Neural-network predictions for known or invented materials (not simulated directly)

SnTi₃O₇(001) slab (No. 11) / ML-r²SCAN / surface formation energy: 0.65 J/m^2